Predictions of a model fitted to DFT for materials that may not exist (not first-principles results).

ML-r²SCAN predicts that the (010) surface of monoclinic VLiCs2O4 (space group P2/c) has a valence band maximum below the vacuum level of 4.3 eV.